ML-r²SCAN gives Zr3Na2K2O8 (space group I4/m) a formation energy per atom of -2.93 eV per atom.